Source of all values: a machine-learned model estimating the named method's output, not calculations or measurements. Some random noise has been added.

Method: ML-HSE; property: pairing energy (neutral defects, energy released on pairing); structure: the iron–tantalum complex (Fe_Si–Taᵢ) in zincblende SiGe (ordered arrangement of the alloy atoms); value: 2.5 eV.
The ML-HSE value of the sequential binding energy (energy with which the preformed neutral cluster holds one further neutral interstitial) for interstitial chlorine added to a dopant-vacancy complex of composition SeV in diamond cubic Si (Fd-3m) is 4.0 eV.
Evaluating the E_bind (neutral defects, energy released on pairing) for Ga on Si's site next to Ni on Si's site in Si2N2O (Cmc21) with ML-HSE gives about 0.99 eV.
For tantalum at an interstitial site at the a-B0.9Hf0.1O1.55/Si(001) interface (remark: an idealized interface; a learned potential made the glass), ML-r²SCAN gives the interfacial dopant segregation energy as 0.4 eV.
[ML-HSE] The E_bind (positive = bound) for neutral defects for the As–vacancy complex (As_{Zr}–Va_{O}) in HfZrO4 (hafnium zirconate) (Pc, chemically ordered alloy) is 1.8 eV.
For the impurity-modified work of separation of an overlayer of Ag(001) on anti-anatase-type Mo2N(001) with 4.2e14 atoms/cm² of carbon at the buried interface (remark: this method has passed no lab check, and failed one on pairs that react), ML-r2SCAN+rVV10 yields about 1.40 J/m².
Based on ML-HSE, the Eb for neutral defects (energy cost of separating the pair) for the vacancy-Ag pair (V_Mo–Ag_i) in 2H-molybdenum disulphide is estimated at 2.4 eV.
Modelling a single sulfur interstitial at the interface of Si(001) with an overlayer of TaB2 (remark: an idealized interface) with ML-r²SCAN, one finds that the segregation energy (minimum dopant energy over interface sites minus its energy within the semiconductor) is about -3.0 eV.
Evaluating the interstitial trapping energy for silver at an interstitial site added to a vacancy whose nearest neighbours include three Bi in diamond cubic Si (Fd-3m) (remark: all defects neutral) with ML-HSE gives 1.78 eV.
Checked the ML-HSE binding energy (positive if they attract) (between neutral defects) for Te on As's site next to Zn on B's site in zinc-blende BAs and got 2.2 eV.
The ML-HSE pair binding energy (energy released on pairing) for neutral pair from neutral constituents for the Ta_{i}–Ti_{Zr} center in ZrHfO4 (Pc, long-range-ordered alloy) is 2.18 eV.
The ML-r²SCAN functional places the interface segregation energy (referenced to the dopant inside the semiconductor, negative if the best interface site attracts it) for the Hf5Si3/Ge(111) heterointerface hosting a single gallium atom replacing Ge (remark: an idealized interface) at -0.57 eV.
